crystal  functional  density [g/cm³]
glassy GeO2–SrO (64 mol% GeO2, 36 mol% SrO)  an ML model of a learned potential  3.96
amorphous Si52Al36Y12 oxide  an ML model of a learned potential  2.76
glassy La0.5Si0.31Al0.19O0.88N0.52  an ML model of a learned potential  4.92
amorphous As73Mg27 oxynitride with 5% N  an ML model of a learned potential  3.58
amorphous Si62Ti30Ta8 oxide  an ML model of a learned potential  2.97
amorphous Si50Ti45Y5 oxide  an ML model of a learned potential  3.05
amorphous Si72Ta28 oxynitride with 32% N  an ML model of a learned potential  4.12
glassy SiO2-TiO2 (molar ratio 85:15)  an ML model of a learned potential  2.28
glassy Si0.73Ta0.16Al0.11O1.23N0.53  an ML model of a learned potential  3.53
glassy Si0.8Sr0.2ON0.54  an ML model of a learned potential  3.03
glassy Ga24Se76 (at.%)  an ML model of a learned potential  4.40
glassy Y2O3–TiO2–La2O3 (41.9 mol% Y2O3, 45 mol% TiO2, 13.2 mol% La2O3)  an ML model of a learned potential  5.04